Machine-learning estimates for materials that may not exist (not simulated directly):

[ML-r2SCAN] Sb2(SO4)3 (P-3m1), (01-11) surface, from the bulk band edges: VBM depth below vacuum = 7.9 eV
[ML-HSE06] BiMoGaO5 (110) surface (#15), from the bulk band edges: VBM depth below vacuum = 4.7 eV
[ML-r2SCAN] AcWN3 (0001) surface (#160), from the bulk band edges: VBM depth below vacuum = 3.8 eV
[ML-HSE06] SrLaInO4 (010) surface (#29), from the bulk band edges: VBM depth below vacuum = 6.0 eV
[ML-r2SCAN] PbAl2Ge2O8 (P21/c), (001) surface, from the bulk band edges: VBM depth below vacuum = 7.6 eV
[ML-HSE06] La6Hf2Pt4O21 (100) surface (#5), from the bulk band edges: VBM depth below vacuum = 4.6 eV
[ML-HSE06] MgCd2O3 (100) surface (#36), from the bulk band edges: VBM depth below vacuum = 6.7 eV
[ML-r2SCAN] Cr2Fe2O5 (021) surface (#62), from the bulk band edges: VBM depth below vacuum = 4.4 eV
[ML-r2SCAN+rVV10] CsCuBr3 (C2221), (001) surface, from the bulk band edges: VBM depth below vacuum = 6.3 eV
[ML-r2SCAN] LuAu2O4 (110) surface (#15), from the bulk band edges: VBM depth below vacuum = 5.9 eV
[ML-r2SCAN] CaSi2O5 (112) surface (#64), from the bulk band edges: VBM depth below vacuum = 7.0 eV
[ML-HSE06] SnS3 (110) surface (#113), from the bulk band edges: VBM depth below vacuum = 6.1 eV